Crystal  Symmetry  Theory  Fermi-surface rms average of v_F [×10⁵ m/s]
Zr2Pt9Ga  P-6m2  ML-r2SCAN meta-GGA  3.44
Sr4Y8HfZr3N4  P2/m  ML-r2SCAN meta-GGA  2.21
Y3In4Sn2  P-3m1  ML-r2SCAN meta-GGA  5.64
Pd8In2Mn  C2/m  ML-r2SCAN meta-GGA  5.65
MoMn4Ru  C2/m  ML-r2SCAN meta-GGA  2.22
Tm3GaN  Pm-3m  ML-r2SCAN meta-GGA  5.21
IrCu2Ga7  P4/mnc  ML-r2SCAN meta-GGA  5.86
MnV7Cu4  Pm  ML-r2SCAN meta-GGA  1.96
NbTi3  R-3m  ML-r2SCAN meta-GGA  2.60
La16Al2Zn21Cr3Ga14  Cmcm  ML-r2SCAN meta-GGA  2.72
Co9AgAl2  P4/mmm  ML-r2SCAN meta-GGA  4.33
Ta3Ni4Ga4  Immm  ML-r2SCAN meta-GGA  2.84
Ge2Zn13  P-1  ML-r2SCAN meta-GGA  9.4
Sn5Ir2Au  C2/m  ML-r2SCAN meta-GGA  6.10
La2PdAl3  P1  ML-r2SCAN meta-GGA  2.92
YPdScSe3  P21/m  ML-r2SCAN meta-GGA  2.20